Estimated by a model fitted to DFT

At the ML-estimated r²SCAN+rVV10 level, NbB₂(0001) deposited on Ge(111) (remark: this method failed a lab check: work of separation) shows an interfacial work of separation of 3.4 J/m^2. According to ML-estimated r²SCAN+rVV10, Nb(111) deposited on ScGe₂(021) has an interfacial work of separation of 3.8 J/m^2. According to ML-estimated r²SCAN+rVV10, a film of Ni(111) on MoSi₂(101) (remark: this method has passed no lab check, and failed one on pairs that react) has an interfacial work of separation of 4.5 J/m^2. At the ML-estimated r²SCAN+rVV10 level, P6/mmm ZrB2(11-20) on Fm-3m Cu(110) shows an interfacial work of separation of 3.8 J/m^2. At the ML-estimated r²SCAN+rVV10 level, IrSi(010) deposited on Rh(110) shows an interfacial work of separation of 4.3 J/m^2. According to ML-estimated r²SCAN+rVV10, C2/m TaSb2(001) on C2/c Cu6Sn5(100) has an interfacial work of separation of 2.4 J/m^2. According to ML-estimated r²SCAN+rVV10, Pm-3m LaZn(111) on Im-3m Li(100) has an interfacial work of separation of 1.3 J/m^2. According to ML-estimated r²SCAN+rVV10, ScB₁₂(100) deposited on CaSb₂O₆(101̄2) (remark: this method failed a lab check: work of separation) has an interfacial work of separation of 2.8 J/m^2. At the ML-estimated r²SCAN+rVV10 level, Al(111) deposited on KSnAs(101̄0) (remark: this method failed a lab check: work of separation) shows an interfacial work of separation of 0.6 J/m^2. According to ML-estimated r²SCAN+rVV10, HfIr₃(111) deposited on V₂GaC(0001) has an interfacial work of separation of 6.6 J/m^2. According to ML-estimated r²SCAN+rVV10, CoSi₂(110) deposited on Pb(111) has an interfacial work of separation of 1.8 J/m^2. At the ML-estimated r²SCAN+rVV10 level, Ni₃P(110) deposited on Al(110) shows an interfacial work of separation of 2.6 J/m^2. According to ML-estimated r²SCAN+rVV10, cubic GeTe(100) deposited on BiOCl(001) has an interfacial work of separation of 0.2 J/m^2. According to ML-estimated r²SCAN+rVV10, Ga₄GeO₈(201̄) deposited on cubic CdSe(111)A has an interfacial work of separation of 1.1 J/m^2. At the ML-estimated r²SCAN+rVV10 level, Nb₃Te(110) deposited on CaTe(100) (remark: this method failed a lab check: work of separation) shows an interfacial work of separation of 1.4 J/m^2. At the ML-estimated r²SCAN+rVV10 level, Zr₉S₂(001) deposited on V₃Sb(100) shows an interfacial work of separation of 3.8 J/m^2. According to ML-estimated r²SCAN+rVV10, Y₂BiO₂(101) deposited on Zn₂PN₃(100) (remark: this method failed a lab check: work of separation) has an interfacial work of separation of 1.5 J/m^2. According to ML-estimated r²SCAN+rVV10, PtAl(110) deposited on CaF₂(110) (remark: this method failed a lab check: work of separation) has an interfacial work of separation of 1.1 J/m^2. At the ML-estimated r²SCAN+rVV10 level, PdCoO₂(011̄2) deposited on CoSn₂(110) shows an interfacial work of separation of 1.6 J/m^2. According to ML-estimated r²SCAN+rVV10, Pm-3m SrTl(110) on P4mm BaTiO3(110) (remark: this method failed a lab check: work of separation) has an interfacial work of separation of 1.7 J/m^2. At the ML-estimated r²SCAN+rVV10 level, ScB₁₂(100) deposited on ScSe(100) shows an interfacial work of separation of 2 J/m^2. At the ML-estimated r²SCAN+rVV10 level, Al(110) deposited on CsHgF₃(110) (remark: this method failed a lab check: work of separation) shows an interfacial work of separation of 2.3 J/m^2. At the ML-estimated r²SCAN+rVV10 level, a film of Cu₃Au(111) on SrVO₃(110) (remark: this method has passed no lab check, and failed one on pairs that react) shows an interfacial work of separation of 1 J/m^2. According to ML-estimated r²SCAN+rVV10, BiGaO₃(100) deposited on CdP₂(010) has an interfacial work of separation of 0.7 J/m^2. According to ML-estimated r²SCAN+rVV10, P63/mmc Ru(0001) on R-3m PdCoO2(0001) has an interfacial work of separation of 5.4 J/m^2. According to ML-estimated r²SCAN+rVV10, Pt₃Ge₂(001) deposited on CuSbS₂(001) (remark: this method failed a lab check: work of separation) has an interfacial work of separation of 0.8 J/m^2. According to ML-estimated r²SCAN+rVV10, HfMo₂(110) deposited on ScGe(001) has an interfacial work of separation of 3.6 J/m^2. According to ML-estimated r²SCAN+rVV10, P63/m Nb3Se4(10-10) on Pm-3m CoAl(110) has an interfacial work of separation of 1.7 J/m^2. At the ML-estimated r²SCAN+rVV10 level, TiSe₂(0001) deposited on NbB₂(0001) shows an interfacial work of separation of 2.5 J/m^2. According to ML-estimated r²SCAN+rVV10, P63/mmc VP(10-10) on P63/mmc Mg(10-10) has an interfacial work of separation of 1.7 J/m^2. At the ML-estimated r²SCAN+rVV10 level, P63/mmc V2AlC(0001) on Pm-3n Mo3Ga(100) shows an interfacial work of separation of 5.2 J/m^2. At the ML-estimated r²SCAN+rVV10 level, CuAu₃(100) deposited on CdSnAs₂(100) (remark: this method failed a lab check: work of separation) shows an interfacial work of separation of 1.7 J/m^2.